tetragonal CaBe2N2 (I4/mcm), substitutional C impurity at the N site | ML-DD-RSH-CAM (remark: further charges may be stable) | transition level above valence band (+1/0) 1.3 eV
orthorhombic ordered GaSb0.5As0.5 (Pna21), As vacancy | ML-r2SCAN+rVV10 with HSE06 band edges (remark: further charges may be stable) | transition level above valence band (+1/0) 0.3 eV
Zn2SiSe4 (I-4), Se on Zn's site | ML-DD-RSH-CAM (remark: further charges may be stable) | transition level above valence band (+1/0) 0.8 eV
Sr2TeF2 (I4/mmm), F vacancy | ML-DD-RSH-CAM (remark: further charges may be stable) | transition level above valence band (+1/0) 2.0 eV
cubic Cs2NaLuF6 (Fm-3m), native F interstitial | ML-DFT-HSE06 (remark: further charges may be stable) | transition level above valence band (+1/0) 0.8 eV
tetragonal Ba2OTe (P4/nmm), substitutional Nb impurity at the O site | ML-r2SCAN+rVV10 with HSE06 band edges (remark: further charges may be stable) | transition level above valence band (+1/0) 1.8 eV
LiPO3 (R-3c), O vacancy | ML-r2SCAN with HSE06 band edges (remark: further charges may be stable) | transition level above valence band (+1/0) 2.7 eV
Ho3Ag3Sb4 (I-43d), interstitial Ag | ML-DD-RSH-CAM (remark: further charges may be stable; 4f levels left out) | transition level above valence band (+1/0) 0.8 eV
orthorhombic palladium dioxide (PdO2) (Pnnm), O vacancy | ML-DFT-HSE06 (remark: further charges may be stable) | transition level above valence band (+1/0) 0.7 eV
tetragonal ordered K0.5Na0.5AlTeS (P4212), substitutional Ba impurity at the K site | ML-r2SCAN+rVV10 with HSE06 band edges (remark: further charges may be stable) | transition level above valence band (+1/0) 2.9 eV
Cu2HgSiSe3S (Cm), P on S's site | ML-DFT-HSE06 (remark: further charges may be stable) | transition level above valence band (+1/0) 0.1 eV
monoclinic yttrium oxyfluoride (YOF) (P21/c), substitutional Zr impurity at the Y site | ML-r2SCAN with HSE06 band edges (remark: further charges may be stable) | transition level above valence band (+1/0) 5.4 eV
monoclinic Ba2MgGa2P4 (C2/m), substitutional O impurity at the P site | ML-r2SCAN with HSE06 band edges (remark: further charges may be stable) | transition level above valence band (+1/0) 0.9 eV
ScVO4 (Cmcm), N on O's site | ML-r2SCAN with HSE06 band edges (remark: further charges may be stable) | transition level above valence band (+1/0) 1.3 eV
tetragonal CsAgO (I4/mmm), substitutional F impurity at the O site | ML-r2SCAN+rVV10 with HSE06 band edges (remark: further charges may be stable) | transition level above valence band (+1/0) 1.8 eV
monoclinic RbInSb (C2/m), Sb vacancy | ML-DFT-HSE06 (remark: further charges may be stable) | transition level above valence band (+1/0) 0.4 eV
hexagonal BaGeSi3O9 (P-6c2), Si-on-Ge antisite defect | ML-r2SCAN with HSE06 band edges (remark: further charges may be stable) | transition level above valence band (+1/0) 0.8 eV
SrCaS2 (R3c), S vacancy | ML-DFT-HSE06 (remark: further charges may be stable) | transition level above valence band (+1/0) 2.9 eV
BaSe3 (P-421m), F on Se's site | ML-DD-RSH-CAM (remark: further charges may be stable) | transition level above valence band (+1/0) 0.5 eV
trigonal K2Ga2As2O7 (P-3m1), O vacancy | ML-r2SCAN with HSE06 band edges (remark: further charges may be stable) | transition level above valence band (+1/0) 1.9 eV
monoclinic Li4Ca2MgSi2N6 (C2/m), substitutional Sc impurity at the Mg site | ML-DD-RSH-CAM (remark: further charges may be stable) | transition level above valence band (+1/0) 4.2 eV
rhombohedral Al6TeO12 (R-3), Al vacancy | ML-DFT-HSE06 (remark: further charges may be stable) | transition level above valence band (+1/0) 1.3 eV
hexagonal magnesium sulphide (MgS) (P63mc), native S interstitial | ML-r2SCAN+rVV10 with HSE06 band edges (remark: further charges may be stable) | transition level above valence band (+1/0) 0.7 eV
orthorhombic TaRhS4 (Pmn21), substitutional O impurity at the S site | ML-r2SCAN+rVV10 with HSE06 band edges (remark: further charges may be stable) | transition level above valence band (+1/0) 0.1 eV
SnO2 (Pbcn), interstitial Ga | ML-r2SCAN with HSE06 band edges (remark: further charges may be stable) | transition level above valence band (+1/0) 3.1 eV
monoclinic LiBeP (P21/c), substitutional Ni impurity at the Li site | ML-DFT-HSE06 (remark: further charges may be stable) | transition level above valence band (+1/0) 0.7 eV
trigonal RbCu3Te2 (P-3m1), substitutional Sb impurity at the Te site | ML-r2SCAN with HSE06 band edges (remark: further charges may be stable) | transition level above valence band (+1/0) 0.0 eV
Ag2P3 (C2/m), Te on P's site | ML-DFT-HSE06 (remark: further charges may be stable) | transition level above valence band (+1/0) 0.9 eV
cubic mercuric sulfide (HgS) (F-43m), substitutional Cl impurity at the S site | ML-DFT-HSE06 (remark: further charges may be stable) | transition level above valence band (+1/0) 0.4 eV
AgAlGe2O6 (C2/c), Si on Al's site | ML-DFT-HSE06 (remark: further charges may be stable) | transition level above valence band (+1/0) 3.2 eV
tetragonal Ba2MgGe2O7 (P-421m), substitutional Ga impurity at the Mg site | ML-DFT-HSE06 (remark: further charges may be stable) | transition level above valence band (+1/0) 5.1 eV
Lu2O3 (Ia-3), Mg on Lu's site | ML-DFT-HSE06 (remark: further charges may be stable) | transition level above valence band (+1/0) 0.5 eV